ML estimates for real and hypothetical materials (not first-principles results)

crystal  space group  functional  root mean square (RMS) electron velocity on the Fermi surface [×10⁵ m/s]
TmTaFe21Si3B3  R-3m  ML-r2SCAN meta-GGA  2.5
Zn2Ni2Pd6Pt3Au8  P4mm  ML-r2SCAN meta-GGA  5.0
In14GaSn  P-6m2  ML-r2SCAN meta-GGA  12
Ac2VMgN  P4/mmm  ML-r2SCAN meta-GGA  3.5
Ti5P3O  P6_3/mcm  ML-r2SCAN meta-GGA  2.6
Y5Zr5Au6  Amm2  ML-r2SCAN meta-GGA  2.1
Y4Al3CuGe3C2  Amm2  ML-r2SCAN meta-GGA  4.6
ordered CaMg0.8Zn0.2  P4/mmm  ML-r2SCAN meta-GGA  6.5